CsNiGaF6 (space group Imma) by ML-r2SCAN+U shifted to the HSE06 gap -> birefringence at long wavelengths 0.0081
Ti3Al(10-10)/Ag2GeO3(011) Schottky contact by ML-r2SCAN+rVV10 with HSE06 band edges (remark: this method failed a lab check) -> hole barrier 1.47 eV